Surrogate-model predictions

Within ML-hybrid DFT (HSE06), the Co interstitial adjacent to the Mn interstitial in 4H-SiC is found to have a complex binding energy for neutral defects (positive if bound) of 1.07 eV. La replacing Zn adjacent to Na replacing Zn in wurtzite ZnO was studied in ML-estimated hybrid DFT (HSE06), where its complex binding energy for (La_Zn-Na_Zn)^{0} from La_Zn^{+} + Na_Zn^{-} (positive if bound) equals 0.49 eV. Within estimated hybrid DFT (HSE06), F replacing O adjacent to the Cu interstitial in m-HfO2 is found to have a complex binding energy for Fermi level in the middle of the gap (positive if bound) of -0.09 eV. Al replacing Sc adjacent to Cl replacing O in C-type Sc2O3 was studied in ML-estimated hybrid DFT (HSE06), where its complex binding energy for (Al_Sc-Cl_O)^{+} from Al_Sc^{0} + Cl_O^{+} (positive if bound) equals 1.01 eV. Within surrogate hybrid DFT (HSE06), Be on Si's site next to F on O's site in alpha-quartz SiO2 [P3221] is found to have a complex binding energy for Fermi level in the middle of the gap (positive if bound) of 4.44 eV. A substitutional Ag impurity adjacent to the Cl interstitial in diamond cubic Si [#227] was studied in ML-predicted hybrid DFT (HSE06), where its complex binding energy for (Ag_Si-Cl_i)^{-} from Ag_Si^{-} + Cl_i^{0} (positive if bound) equals 1.45 eV. Within ML-estimated hybrid DFT (HSE06), Ga replacing O adjacent to P replacing O in hexagonal La2O3 [#164] is found to have a complex binding energy for Fermi level at the conduction band minimum (positive if bound) of 0.14 eV. I replacing Te adjacent to the Mn interstitial in zinc blende CdTe was studied in ML-estimated hybrid DFT (HSE06), where its complex binding energy for neutral defects (positive if bound) equals 0.25 eV. Within ML-predicted hybrid DFT (HSE06), a vacancy of Zr next to interstitial Mn in monoclinic ZrO2 [P21/c] is found to have a complex binding energy for neutral defects (positive if bound) of 7.11 eV. Within estimated hybrid DFT (HSE06), the Cr interstitial adjacent to the Li interstitial in w-AlN is found to have a complex binding energy for Fermi level at the conduction band minimum (positive if bound) of 1.29 eV. Within ML-hybrid DFT (HSE06), B replacing In adjacent to Ca replacing In in bixbyite In2O3 [#206] is found to have a complex binding energy for neutral defects (positive if bound) of 0.92 eV. Within estimated hybrid DFT (HSE06), interstitial Cl next to interstitial H in wurtzite GaN [P63mc] is found to have a complex binding energy for (Cl_i-H_i)^{+} from Cl_i^{0} + H_i^{+} (positive if bound) of 0.71 eV. Within ML-hybrid DFT (HSE06), Be replacing Y adjacent to Zr replacing Y in bixbyite Y2O3 is found to have a complex binding energy for Fermi level in the middle of the gap (positive if bound) of 0.52 eV. Within surrogate hybrid DFT (HSE06), F on O's site next to interstitial Cu in alpha-Al2O3 [R-3c] is found to have a complex binding energy for (F_O-Cu_i)^{3+} from F_O^{+} + Cu_i^{2+} (positive if bound) of -0.74 eV. C on Ga's site next to Mg on In's site in CuAu-I ordered InGaAs2 [P-4m2] (an ordered alloy) was studied in surrogate hybrid DFT (HSE06), where its complex binding energy for Fermi level at the conduction band minimum (positive if bound) equals 0.39 eV. B on Si's site next to I on O's site in Si2N2O [Cmc21] was studied in ML-predicted hybrid DFT (HSE06), where its complex binding energy for Fermi level at the valence band maximum (positive if bound) equals 2.42 eV. Within ML-predicted hybrid DFT (HSE06), a Si-on-N antisite defect adjacent to Sn replacing Si in β-Si3N4 is found to have a complex binding energy for (Si_N-Sn_Si)^{2+} from Si_N^{2+} + Sn_Si^{0} (positive if bound) of 2 eV. Within surrogate hybrid DFT (HSE06), the C interstitial adjacent to a Ga interstitial in monoclinic Ga2O3 is found to have a complex binding energy for Fermi level at the conduction band minimum (positive if bound) of 1.23 eV. Within estimated hybrid DFT (HSE06), Na replacing Ga adjacent to Na replacing In in InGaZnO4 [#10] (ordered alloy phase) is found to have a complex binding energy for (Na_Ga-Na_In)^{4-} from Na_Ga^{2-} + Na_In^{2-} (positive if bound) of -1.3 eV. Within ML-estimated hybrid DFT (HSE06), Br replacing O adjacent to an O interstitial in anatase TiO2 [#141] is found to have a complex binding energy for Fermi level at the conduction band minimum (positive if bound) of 0.5 eV. Hf replacing Mo adjacent to O replacing S in molybdenite (MoS2) [#194] was studied in ML-predicted hybrid DFT (HSE06), where its complex binding energy for neutral defects (positive if bound) equals 0.56 eV. Within ML-estimated hybrid DFT (HSE06), N on As's site next to interstitial Be in cubic BAs [F-43m] is found to have a complex binding energy for (N_As-Be_i)^{0} from N_As^{0} + Be_i^{0} (positive if bound) of 0.96 eV. Ca on Si's site next to interstitial Si in ZrSiO4 [I41/amd] was studied in ML-hybrid DFT (HSE06), where its complex binding energy for (Ca_Si-Si_i)^{2+} from Ca_Si^{2-} + Si_i^{4+} (positive if bound) equals 4.26 eV. Within ML-estimated hybrid DFT (HSE06), Mg replacing Ga adjacent to the Mn interstitial in ZB GaAs is found to have a complex binding energy for (Mg_Ga-Mn_i)^{0} from Mg_Ga^{-} + Mn_i^{+} (positive if bound) of 0.57 eV. C replacing Ge adjacent to Ga replacing Ge in hexagonal GeO2 was studied in ML-hybrid DFT (HSE06), where its complex binding energy for (C_Ge-Ga_Ge)^{-} from C_Ge^{0} + Ga_Ge^{-} (positive if bound) equals 0.28 eV. Ca on Sr's site next to Sc on Sr's site in tetragonal SrTiO3 [I4/mcm] was studied in ML-hybrid DFT (HSE06), where its complex binding energy for neutral defects (positive if bound) equals -0.16 eV. Within estimated hybrid DFT (HSE06), Mn on Zn's site next to Y on Zn's site in zinc-blende ZnS [F-43m] is found to have a complex binding energy for Fermi level at the valence band maximum (positive if bound) of -0.19 eV. Mg on In's site next to Na on In's site in zinc-blende InP [F-43m] was studied in ML-hybrid DFT (HSE06), where its complex binding energy for (Mg_In-Na_In)^{2-} from Mg_In^{-} + Na_In^{-} (positive if bound) equals -0.11 eV. A substitutional Bi impurity adjacent to a C interstitial in cubic diamond (C) was studied in ML-predicted hybrid DFT (HSE06), where its complex binding energy for Fermi level at the valence band maximum (positive if bound) equals 1.08 eV. Si replacing Sb adjacent to the Cr interstitial in GaSb-I was studied in ML-estimated hybrid DFT (HSE06), where its complex binding energy for Fermi level in the middle of the gap (positive if bound) equals 0.44 eV. Within surrogate hybrid DFT (HSE06), S on Ge's site next to Zn on Ge's site in diamond-cubic Ge [Fd-3m] is found to have a complex binding energy for (S_Ge-Zn_Ge)^{0} from S_Ge^{2+} + Zn_Ge^{2-} (positive if bound) of 1.73 eV. Within ML-hybrid DFT (HSE06), Cd replacing W adjacent to I replacing S in tungstenite (WS2) [#194] is found to have a complex binding energy for (Cd_W-I_S)^{-} from Cd_W^{2-} + I_S^{+} (positive if bound) of 1.2 eV.